# ML estimates for known or invented materials (not first-principles results)

When the (110) surface of BaCaHo2B6O14 (Cmcm) is calculated with an ML model of the study of adsorption in HSE06 (starting from r2SCAN's structures), the ΔE_ads(CO) at the HSE06 level is -0.21 eV.